Estimated by a model fitted to DFT

ML-predicted HSE06 run on baddeleyite (ZrO2), beryllium atom occupying a zirconium site paired with a Si_O substitution finished: binding energy evaluated at mid-gap = 4.63 eV
ML-predicted HSE06 run on monoclinic HfO2 in P21/c, nearest-neighbor pair of a N_i interstitial and Te at an O site finished: binding energy associated with Te_O(0) + N_i(+1) → Te_O–N_i(+1) = 1.13 eV
ML-predicted HSE06 run on beta-Ga2O3, Mn-on-Ga substitution adjacent to interstitial Ga finished: complex binding energy with E_F at the conduction band's bottom = 1.04 eV
ML-predicted HSE06 run on α-Al2O3, Zr substituting for Al immediately neighbouring Sn substituting for Al finished: binding energy in the neutral charge state = 2.07 eV
surrogate HSE06 run on wurtzite GaN in P63mc, complex of C occupying one N site and the Sr-on-Ga substitution at nearest-neighbour separation finished: pair binding energy (C_N(0) + Sr_Ga(0) → C_N–Sr_Ga(0)) = 0.84 eV
estimated HSE06 run on diamond cubic Si in Fd-3m, Pd substituting for Si next to interstitial Na finished: binding energy (positive if they attract) (Pd_Si(-1) + Na_i(+1) → Pd_Si–Na_i(0)) = 0.57 eV
surrogate HSE06 run on low quartz (SiO2), Y in place of one Si atom next to Y at a Si site finished: pair binding energy (Y_Si(-1) + Y_Si(0) → Y_Si–Y_Si(-1)) = 0.89 eV
ML-HSE06 run on zinc-blende GaSb, Te on Sb's site next to interstitial H finished: pair binding energy for a Fermi level at the valence band's top = -0.19 eV